Estimated by a model fitted to DFT

crystal & functional & remark & W$_{sep}$ [J/m^2] \\
\hline
MnAl (001) with a hexagonal La (0001) overlayer & ML-r²SCAN+rVV10 & - & 2.63 \\
ScAlO$_{3}$ (001) with a Cu (110) overlayer & ML-r²SCAN+rVV10 & this method failed a lab check: work of separation & 1.31 \\
Pmmn Cu3Al(021) on R-3m KTbS2(0001) & ML-r²SCAN+rVV10 & this method failed a lab check: work of separation & 0.4 \\
Pt (111) with a MgAu (111) overlayer & ML-r²SCAN+rVV10 & - & 3.15 \\
Ag (001) on a RhSi (110) substrate & ML-r²SCAN+rVV10 & this method has passed no lab check, and failed one on pairs that react & 2.14 \\
InVO$_{4}$ (010) with an Al (111) overlayer & ML-r²SCAN+rVV10 & this method failed a lab check: work of separation & 1.46 \\
Pd$_{7}$Se$_{4}$ (010) with a CoPt (101) overlayer & ML-r²SCAN+rVV10 & - & 2.53 \\
V$_{2}$AlC (0001) with a LaMg (110) overlayer & ML-r²SCAN+rVV10 & - & 2.86 \\
Pm-3m YPd3(110) on Pmc21 ScAlN2(110) [wurtzite (10-10)] & ML-r²SCAN+rVV10 & this method failed a lab check: work of separation & 2.3 \\
TaB$_{2}$ (10$\bar{1}$1) with a FeNi$_{3}$ (110) overlayer & ML-r²SCAN+rVV10 & - & 3.77 \\
MnBi (10$\bar{1}$0) with a Hf$_{3}$AlN (001) overlayer & ML-r²SCAN+rVV10 & - & 1.83 \\
MoC (10$\bar{1}$0) with a SrMg (100) overlayer & ML-r²SCAN+rVV10 & - & 2.67 \\
P63/mmc Nd(0001) on P41212 SiO2(101) & ML-r²SCAN+rVV10 & this method failed a lab check: work of separation & 2.77 \\
Zr(0001) on WC-ended W2C(110) (ζ-Fe2N structure) & ML-r²SCAN+rVV10 & this method has passed no lab check, and failed one on pairs that react & 5.21 \\
K$_{2}$Te (110) with a Mg (0001) overlayer & ML-r²SCAN+rVV10 & this method failed a lab check: work of separation & 0.42 \\
TiSi$_{2}$ (001) (Fddd) with a FeNi$_{3}$ (111) overlayer & ML-r²SCAN+rVV10 & - & 4.39 \\
PtGe$_{2}$ (110) with an YIr$_{2}$ (100) overlayer & ML-r²SCAN+rVV10 & - & 3.12 \\
NbSe$_{3}$ (10$\bar{1}$) with a NiGe (001) overlayer & ML-r²SCAN+rVV10 & - & 0.77 \\
Fm-3m HfN(100) on Pm-3m TlCl(110) & ML-r²SCAN+rVV10 & this method failed a lab check: work of separation & 1.13 \\
NbO (100) with a PtGe$_{2}$ (010) overlayer & ML-r²SCAN+rVV10 & - & 2.82 \\
Ir$_{2}$P (111) with a FeSn (0001) overlayer & ML-r²SCAN+rVV10 & - & 3.56 \\
Ce (001) on a MoB (112) substrate & ML-r²SCAN+rVV10 & this method has passed no lab check, and failed one on pairs that react & 3.42 \\
Ce (001) on a Pd$_{2}$Si (0001) substrate & ML-r²SCAN+rVV10 & this method has passed no lab check, and failed one on pairs that react & 3.25 \\
P-3m1 Sc2C(01-11) on P63/mmc Sm(0001) & ML-r²SCAN+rVV10 & - & 2.14 \\
Cu (001) on a Si-terminated V$_{3}$Si (111) substrate & ML-r²SCAN+rVV10 & this method has passed no lab check, and failed one on pairs that react & 3.33 \\
MgPSe$_{3}$ (0001) with a Pt$_{3}$Si (110) overlayer & ML-r²SCAN+rVV10 & this method failed a lab check: work of separation & 0.72 \\
PtCoO$_{2}$ (0001) with an In (110) overlayer & ML-r²SCAN+rVV10 & - & 4.24 \\
CoCr$_{2}$O$_{4}$ (100) with a V$_{3}$B$_{2}$ (100) overlayer & ML-r²SCAN+rVV10 & this method failed a lab check: work of separation & 4.26 \\
Pm-3m ScRh3(111) on P4/mmm TaRu(110) & ML-r²SCAN+rVV10 & - & 5.05 \\
InAs (100) with a PbS (110) overlayer & ML-r²SCAN+rVV10 & - & 0.75 \\
Pm-3m RbCaF3(100) on Pnma BaBr2(100) & ML-r²SCAN+rVV10 & - & 0.43 \\
Ca$_{2}$Ge (001) with a Tl (0001) overlayer & ML-r²SCAN+rVV10 & this method failed a lab check: work of separation & 0.95 \\